Properties predicted by machine learning for real and hypothetical materials.

ML-r2SCAN run on Ba8Ce3Nb4O24 [P3m1] finished: effective mass of holes = 4.0 m₀